1. AgMgPO4 (space group Cmcm): ML-DFT-r2SCAN electronic contribution to the dielectric constant from r2SCAN 3.19
2. monolayer ZrSe3 on TiN(100): ML-r2SCAN+rVV10 unrelaxed W_sep 1.37 J/m2